Estimated by a model fitted to DFT

Pm-3n Mo3Si(100) on Ama2 Sr2SnS4(010)
functional: ML-estimated r2SCAN+rVV10
remark: this method failed a lab check: work of separation
work of separation: 1.67 J/m²

Os(0001) deposited on Sb$_{2}$Te(0001)
functional: ML-estimated r2SCAN+rVV10
work of separation: 2.21 J/m²

Ni(111)/Al-ended Ti$_{3}$AlC$_{2}$(0001)
functional: ML-estimated r2SCAN+rVV10
remark: this method has passed no lab check, and failed one on pairs that react
work of separation: 4.38 J/m²

V$_{8}$N(100) deposited on BaNbO$_{3}$(100)
functional: ML-estimated r2SCAN+rVV10
work of separation: 3.26 J/m²

Fd-3m HfW2(100) on Cmc21 Ca3Ti2O7(100)
functional: ML-estimated r2SCAN+rVV10
remark: this method failed a lab check: work of separation
work of separation: 2.33 J/m²

Hf$_{3}$AlN(010) deposited on Na(110)
functional: ML-estimated r2SCAN+rVV10
work of separation: 1.32 J/m²

I-4 Zr3Te(110) on P63/mmc WSe2(0001)
functional: ML-estimated r2SCAN+rVV10
remark: this method failed a lab check: work of separation
work of separation: 1.55 J/m²

Sr$_{3}$SiO(100) deposited on AlF$_{3}$(11$\bar{2}$0)
functional: ML-estimated r2SCAN+rVV10
work of separation: 0.8 J/m²

Co$_{2}$MnAl(111) deposited on NbSe$_{3}$(10$\bar{1}$)
functional: ML-estimated r2SCAN+rVV10
work of separation: 2.05 J/m²

Zr$_{5}$Te$_{4}$(110) deposited on NbAs$_{2}$(001)
functional: ML-estimated r2SCAN+rVV10
work of separation: 1.5 J/m²

Li(100) deposited on Nb$_{4}$N$_{5}$(001)
functional: ML-estimated r2SCAN+rVV10
work of separation: 2.03 J/m²

Im-3m Fe(110) on R-3m HgIn(10-14)
functional: ML-estimated r2SCAN+rVV10
work of separation: 2.48 J/m²

Fm-3m NiSi2(110) on Fm-3m Ca(110)
functional: ML-estimated r2SCAN+rVV10
work of separation: 2.78 J/m²

Nb$_{3}$Si$_{2}$(110) deposited on TaN(10$\bar{1}$0) (P$\bar{6}$m2)
functional: ML-estimated r2SCAN+rVV10
work of separation: 3.01 J/m²

TiS$_{3}$(10$\bar{1}$) deposited on BaZrO$_{3}$(110)
functional: ML-estimated r2SCAN+rVV10
work of separation: 0.68 J/m²

Pm-3m Ba3SnO(110) on Pm-3m ZrRh3(100)
functional: ML-estimated r2SCAN+rVV10
work of separation: 2 J/m²